RhBiCl6 (rhodium bismuth chloride) (space group No. 5) / ML-r2SCAN+rVV10 / predicted E_gap: 1.8 eV
MgLi2SiTe4 (space group No. 6) / ML-r²SCAN / predicted E_gap: 0.7 eV